Machine-learning estimates, not calculations

crystal & theory & remark & work of separation per unit area [J m⁻²] \\
\hline
P6/mmm YSi2(10-11) on R-3m RbLuS2(0001) & estimated r2SCAN+rVV10 & this method failed a lab check: work of separation & 0.3 \\
Ge (110) deposited on Ca$_2$SnO$_4$ (010) & estimated r2SCAN+rVV10 & - & 1.7 \\
Sb (0001) deposited on rhombohedral MoS$_2$ (0001) & estimated r2SCAN+rVV10 & this method failed a lab check: work of separation & 0.3 \\
Sr$_2$Nb$_2$O$_7$ (010) deposited on ZnSiAs$_2$ (101) & estimated r2SCAN+rVV10 & - & 0.5 \\
MgO$_2$H$_2$ (0001) deposited on Li$_2$Se (111) & estimated r2SCAN+rVV10 & - & 0.4 \\
Ni$_2$Si (101) deposited on BaMg$_2$Sb$_2$ (10$\bar{1}$1) & estimated r2SCAN+rVV10 & this method failed a lab check: work of separation & 1.4 \\
R-3m B6As(10-11) on I4/mmm Sr2ZnN2(110) & estimated r2SCAN+rVV10 & - & 1.7 \\
RbErO$_2$ (10$\bar{1}$4) deposited on trigonal SiO$_2$ (10$\bar{1}$1) & estimated r2SCAN+rVV10 & - & 2 \\